Estimated by a model fitted to DFT

| Crystal | Case | Method | Result |
|---|---|---|---|
| 4H-CSi | zinc-on-carbon substitution next to a vanadium interstitial defect | ML-predicted hybrid DFT (HSE06) | binding energy (positive if they attract) (between neutral defects) 3.86 eV |
| AlN | beryllium-on-aluminum substitution next to a lithium interstitial defect | estimated hybrid DFT (HSE06) | binding energy (positive if they attract) (Be_Al(0) + Li_i(+1) → Be_Al–Li_i(+1)) 0.47 eV |